Estimates from a network trained on simulations for materials that may not exist (not calculations).

[ML-r2SCAN+rVV10 with HSE06 band edges] P63mc CdS (0001)A deposited on R-3m Bi2Se3 (0001): valence offset (film less substrate) = 0.0 eV
[ML-r2SCAN+rVV10] Ac3GeN2 [Pmmn, No. 59], (102) face: work function = 2.6 eV
[ML-r2SCAN] Sr23HgSi8O40 [P2, No. 3]: electronic permittivity by r2SCAN = 3.2
[ML-HSE06 with spin–orbit coupling] InP0.375As0.625/Al0.625Ga0.375As0.4375Sb0.5625 interface on InP(001) (remark: this method failed a lab check): hole barrier from the first layer into the second = -0.3 eV